These calculated values have been blurred a little, so none is exact

Crystal; Symmetry; System; Theory; Result
cubic BN; -; Be on B's site next to interstitial H; approximate HSE06; binding energy of the pair in charge state -2 -0.08 eV
germanium; -; As-on-Ge substitution immediately neighbouring substitutional P on the Ge site; approximate HSE06; pair binding energy for a Fermi level at the valence band's top -0.51 eV
Si2N2O; Cmc21; nearest-neighbor pair of O substituting for N and a F atom occupying an O site; approximate HSE06; +2/0 level relative to the VBM 2.45 eV
diamond cubic Si; Fd-3m; In_Si-Se_Si pair; approximate HSE06; binding energy with the Fermi level at mid-gap 1.35 eV